Surrogate-model predictions for materials that may not exist:

Q: What does ML-r2SCAN+rVV10 give for Ba2Zn2TiN4 (space group P4_2/mcm)?
A: The hole mass is 0.99 m_e.